Machine-learning estimates, not calculations

## IrO₂(100) (P4₂/mnm)/TiRu(100) (Pm3̄m)
surrogate r²SCAN+rVV10 results
work of interfacial separation: 6.1 J m-2

## Im-3m Ta(111) on F-43m BeTe(100)
surrogate r²SCAN+rVV10 results
remark: this method failed a lab check: work of separation
work of interfacial separation: 2.6 J m-2